Surrogate-model predictions

Task: estimate the ML-r2SCAN result for vacancy-mediated N_O (V_O partner), q = 0 in HfO2 (polar orthorhombic).
Answer: migration barrier 2 eV

Task: estimate the ML-estimated HSE06 result for a complex of a Cl_Si substitution and a Cr atom at an interstitial site in silicon.
Answer: complex binding energy with E_F at the conduction band's bottom 1.61 eV

Q: What does ML-HSE06 give for the S_O-Ni_i pair in B4 ZnO?
A: The binding energy (positive if they attract) (between neutral defects) is 0.15 eV.

Task: estimate the ML-predicted HSE06 result for a single W atom replacing Sr and K occupying one Ti site on neighbouring sites in tetragonal SrTiO3.
Answer: neutral-state association energy 5.66 eV

Q: What does surrogate r2SCAN give for mobile interstitial W [+6] in Al2O3 (space group R-3c) (corundum)?
A: The migration energy is 4.24 eV.

Task: estimate the estimated HSE06 result for Cl on the Se sublattice adjacent to the Na_W substitutional defect in bulk 2H-WSe2 (remark: shallow levels aren't counted).
Answer: ε(-1/-2) referenced to the valence band edge 0.77 eV

Q: What does ML-estimated HSE06 give for Nb on Si's site next to interstitial K in alpha-quartz SiO2 (space group P3221)?
A: The binding energy with pair and constituents neutral is 3.09 eV.

Task: estimate the ML-HSE06 result for the nearest-neighbour configuration of one Mn atom in an interstitial position and Ti at a site normally held by Si in β-Si3N4.
Answer: binding energy (positive if they attract) (Ti_Si(-1) + Mn_i(-1) → Ti_Si–Mn_i(-2)) 0.61 eV

Q: What does ML-HSE06 give for aluminum on the tin site next to sodium on the tin site in alpha-SnO (space group P4/nmm)?
A: The charge-neutral pair binding energy is 0.64 eV.

Q: What does ML-r2SCAN give for S on the Ta site paired with a Ta vacancy in Ta (bcc)?
A: The long-range migration barrier is 1.11 eV.

Task: estimate the ML-predicted HSE06 result for Sb on interstitial sites, q = +3 in ZrSiO4 (space group I41/amd) (zircon-type).
Answer: kinetic barrier to long-range diffusion 1.59 eV

Task: estimate the surrogate HSE06 result for a nearest-neighbor pair of Zn in place of one Ge atom and substitutional N on the Ge sublattice in germanium.
Answer: neutral-state association energy 1.72 eV